Estimated by a model fitted to DFT

## Fm-3m Ac(111) on Pm-3m VRh3(111)
ML-r2SCAN+rVV10 results
work of separation: 3.33 J/m²

## tetragonal ZrH$_{2}$(101) with a hexagonal Nb$_{4}$AlC$_{3}$(0001) overlayer
ML-r2SCAN+rVV10 results
work of separation: 2.99 J/m²